formula, method, result
GeS(001) on a SrCaSn(100) substrate, ML-r²SCAN+rVV10 with HSE06 band edges, ΔEv (GeS relative to SrCaSn) -0.91 eV
R-3m AgScO2(11-20) on Fm-3m MgSe(100), ML-r²SCAN+rVV10 with HSE06 band edges, ΔEv (AgScO₂ relative to MgSe) -1.21 eV
RbI(110) on a RbI(100) substrate, ML-r²SCAN+rVV10 with HSE06 band edges, ΔEv (film relative to the substrate) 0.07 eV
P-3m1 MgBr2(0001) on P212121 Rb2S5(001), ML-r²SCAN+rVV10 with HSE06 band edges, ΔEv (MgBr₂ relative to Rb₂S₅) -2.96 eV